Estimates, from a fitted model

For each compound: ML-estimated thermal conductivity [W/(m K)]; ML-estimated enthalpy of formation [eV/atom]
Yb₂Ti₂S₂O₅ | 3.05, -3.06
PtSi₃ | 16.6, -0.19
CeCo₄P₁₂ | 13.2, -0.64
SrPdCl₄ | 1.24, -1.72
FeZr₃O₄ | 3.82, -2.76
LuCd4La3O10 (space group Cm) | 1.65, -2.65
Si₂Hg₃Te₆ | 0.64, -0.16
Zn₀.₉₈Be₀.₀₂Se | 9.4, -0.86
LaAsSe₂O | 1.45, -1.74
Tl₂Cd₃Se₄ | 0.65, -0.56
ZnSb₀.₉₅Bi₀.₀₅ | 2.84, -0.08
Cd₀.₂Mn₀.₈Te | 2.02, -0.51
ErOs₄Sb₁₂ | 2.49, -0.22
Eu₃SiS | 1.23, -1.33
CdGePAs | 4.43, -0.15
CaSr₂Sb₂ | 1.67, -1.15